Formula & Symmetry & Case & Method & Remark & Result \\
\hline
Ce7GeSe2O14 & P-3c1 & (11-23) surface & ML-r2SCAN & - & surface energy 0.83 J/m² \\
B32 LiGa(110) deposited on hexagonal AlN(10$\bar{1}$0) & - & - & ML-r2SCAN+rVV10 with HSE06 band edges & this method failed a lab check & electron barrier 2.74 eV \\
Ba2LaAsPt3 & I-42d & - & ML-r2SCAN+rVV10 & - & formation energy -1.08 eV per atom \\
MnHfF$_6$ & P$\bar{1}$ & - & ML-r2SCAN+U+rVV10 & - & predicted band gap 4.83 eV \\